| Compound | Functional | Remark | Result |
|---|---|---|---|
| Pb (111) deposited on VC (001) (rock salt type) | ML-r²SCAN+rVV10 | this method failed a lab check | work of separation 0.99 J/m² |
| single-layer MoSe2/PtTe2 | ML-r²SCAN+rVV10 | - | unrelaxed separation energy per unit area 0.28 J/m² |